Machine-learning estimates, not calculations

| Formula | Space group | Case | Method | Remark | Result |
|---|---|---|---|---|---|
| α-quartz SiO2 | - | first-neighbour pair formed by Na substituting for Si and one K atom in an interstitial position | estimated HSE06 | - | binding energy with pair and constituents neutral 8.14 eV |
| LiTaO3 | R3c | Pt migration by the interstitial mechanism, rhombohedral, charge +2 | ML-estimated r2SCAN | - | kinetic barrier to long-range diffusion 2.16 eV |
| zinc-blende AlAs | - | mobile interstitial S carrying total charge 0 | ML-estimated r2SCAN | - | migration barrier 1.08 eV |
| diamond-cubic Ge | Fd-3m | nearest-neighbor pair of a N_i interstitial and a Fe_Ge substitution | ML-HSE06 | shallow levels aren't counted | transition level above valence band (+1/0) 0.23 eV |
| 2H-WSe2 | P63/mmc | O on Se's site next to Sr on W's site | ML-estimated HSE06 | - | binding energy, neutral complex from neutral partners 1.25 eV |
| diamond cubic Si | Fd-3m | complex of interstitial Cr and the S_Si substitutional defect at nearest-neighbour separation | ML-HSE06 | shallow levels aren't counted | (+2/+1) level measured from the valence band maximum 0.1 eV |
| YF3 | Pnma | Te migration by the vacancy mechanism, orthorhombic, on F's site, paired with a vacancy of F, charge 0 | surrogate HSE06 | - | diffusion barrier 1.67 eV |
| monoclinic ZrO2 | - | B interstitial with charge -1 | ML-predicted r2SCAN | - | energy barrier for diffusion (excluding formation) 1.56 eV |
| cubic GaAs | - | complex of the Ga monovacancy and one Nb atom in place of a host Ga atom at nearest-neighbour separation | estimated HSE06 | - | fixed-charge binding energy (q = +1) 0.93 eV |
| Y2O3 | - | substitutional Na on the Y sublattice diffusing with a Y vacancy in charge state -5, bixbyite | ML-HSE06 | - | migration barrier 2.28 eV |
| hexagonal La2O3 | P-3m1 | nearest-neighbour pair of C substituting for O and the Fe-on-La substitution | ML-HSE06 | - | fixed-charge binding energy (q = +7) 0.36 eV |
| zinc-blende CdTe | - | Ag at a site normally held by Cd and N occupying one Te site on neighbouring sites | ML-HSE06 | - | binding energy, neutral complex from neutral partners 0.07 eV |
| B4 ZnO | - | Al_Zn-Li_i complex | ML-estimated HSE06 | - | complex binding energy, Al_Zn(+1) + Li_i(+1) → Al_Zn–Li_i(+2) -0.59 eV |
| rhombohedral LaAlO3 | - | Y_La substitutional defect and As occupying one La site on neighbouring sites | ML-predicted HSE06 | - | binding energy (positive if they attract) (As_La(-4) + Y_La(0) → As_La–Y_La(-4)) 0.15 eV |
| wurtzite GaN | P63mc | Mn_Ga substitutional defect and Mn substituting for Ga on neighbouring sites | ML-predicted HSE06 | - | reaction energy gain for Mn_Ga(+1) + Mn_Ga(+1) → Mn_Ga–Mn_Ga(+2) 0.15 eV |
| HfO2 | Pca21 | Mn_Hf bound to a nearest-neighbour Hf vacancy, q = -1, polar orthorhombic | ML-r2SCAN | - | rate-limiting migration barrier 2.78 eV |
| ZnSe | - | As on interstitial sites in the +1 charge state, zinc-blende | ML-estimated r2SCAN | - | migration barrier 0.6 eV |
| 4H-carborundum | No. 186 | C-site Mo paired with a vanadium interstitial defect | surrogate HSE | - | binding energy (positive if they attract) (Mo_C(0) + vanadium_i(-1) → Mo_C–vanadium_i(-1)) 1.51 eV |
| rutile TiO2 | - | complex of aluminum on the titanium site and lanthanum substituting for titanium | ML-HSE06 | - | E_B (neutral) 0.83 eV |
| CuAu-I ordered InGaAs2 | - | nearest-neighbor pair of a Nb_In substitution and Mg substituting for Ga, an ordered alloy | ML-estimated HSE06 | - | complex binding energy for total charge -1 0.08 eV |
| BeO | P63mc | Ti_i in charge state +2, wurtzite | ML-r2SCAN | - | kinetic barrier to long-range diffusion 1.28 eV |
| quartz-type GeO2 | - | Hf_Ge-Se_O pair | ML-estimated HSE06 | - | fixed-charge binding energy (q = +2) 0.75 eV |
| zinc-blende InP | - | complex of beryllium on the indium site and a nickel interstitial | ML-predicted HSE06 | shallow levels aren't counted | position of the 0/-1 level above the VBM 0.77 eV |
| calcium fluoride (CaF2) | No. 225 | interstitial vanadium atom next to B substituting for Ca | surrogate HSE06 | shallow levels aren't counted | transition level above valence band (0/-1) 7.85 eV |
| rhombohedral YOF | - | Ti interstitial [+2] | ML-predicted r2SCAN | - | kinetic barrier to long-range diffusion 2.02 eV |
| C | Fd-3m | substitutional S complexed with the vanadium interstitial | ML-predicted DFT-HSE06 | - | pairing energy (neutral defects, > 0 is attractive) 3.15 eV |
| cubic Sc2O3 | Ia-3 | C on the O sublattice with substitutional Ga on the O site as its nearest neighbour | estimated HSE06 | shallow levels aren't counted | ε(+3/+1) − E_V 2.71 eV |
| cuprite Cu2O | - | B interstitial [+1] | estimated HSE06 | - | kinetic barrier to long-range diffusion 1.07 eV |
| β-Si3N4 | - | substitutional Ga on the Si site next to B substituting for Si | surrogate HSE06 | - | charge-neutral pair binding energy 0.66 eV |
| ZnS | F-43m | Si migration by the vacancy mechanism, zinc-blende, on Zn's site, paired with a vacancy of Zn, charge -2 | ML-predicted r2SCAN | - | activation energy for migration 1.74 eV |
| h-BN | P63/mmc | In on B's site next to P on N's site | estimated HSE06 | - | pair binding energy at total charge -1 0.98 eV |
| crystalline InGaZnO4, with Ga and Zn ordered in rows | - | Be_Zn-Be_Zn complex | ML-estimated HSE06 | shallow levels aren't counted | +1/0 level, VBM-referenced 0.51 eV |